Estimates, from a fitted model

Table. ML-estimated elastic constant C33 [GPa].
CaGd2: 42.3
AlGa0.16B1.84: 316
HoVS4: 114
Zn2Co: 196
Rb3AsS3: 36.7
Lu0.25S0.75: 94
TaO(AsO4): 140
OSe2: 62
Zn2GeS4: 96
KYbO2: 152
Rb3In3TeSe7: 43.0
EuCdCo3Au: 174
Mn0.98Mg0.01Ca0.01C0.9V0.1O3: 134
VFe2P2: 322
Rb2ZrBr6: 26.6
F2: 11.0